Surrogate-model predictions

formula	method	interface separation energy [J m-2]
cubic TaN(100)/Ti₃InN(111) stack	ML-estimated r2SCAN+rVV10	3.21
ZnP₂(001)/Cs₂PbCl₆(100) stack	ML-estimated r2SCAN+rVV10	0.33